1. O<sub>5</sub>SrTeTi in P4/mmm: ML-r²SCAN shifted to the HSE06 gap onset of direct absorption at 1 per μm 3.43 eV